crystal  space group  theory  predicted energy gap [eV]
Sc3Hf2ZrN6  C2/m  ML-r2SCAN  0.00